{"compound": "Y2Cl3", "space_group": "C2/m", "method": "ML-r2SCAN+rVV10", "ΔE to next CB [eV]": 0.26}
{"compound": "B8O", "space_group": "Pm", "method": "ML-r2SCAN meta-GGA", "ΔE to next CB [eV]": 0.71}
{"compound": "SiCl2H2", "space_group": "P-1", "method": "ML-r2SCAN+rVV10", "ΔE to next CB [eV]": 0.30}
{"compound": "KLuGeSe3", "space_group": "P21/m", "method": "ML-r2SCAN+rVV10", "ΔE to next CB [eV]": 0.67}